Output of a DFT surrogate for real and hypothetical materials (not calculations):

Calculations on the (110) surface of NaMg2BiTe4 (I-42m) with ML-r2SCAN yield a surface energy of 0.2 J/m2. Calculations on the (0001) surface of LiIn3 (R-3m) with ML-r2SCAN yield a surface energy of 0.4 J/m2. Calculations on a (10-2)-oriented Bi<sub>4</sub>As<sub>3</sub>Se surface (Pm, No. 6) with ML-r²SCAN+rVV10 yield a surface energy of 0.4 J/m2. Calculations on a (001)-oriented CuBeGaSe<sub>3</sub> surface (Cc, No. 9) with ML-r2SCAN yield a surface energy of 0.5 J/m2.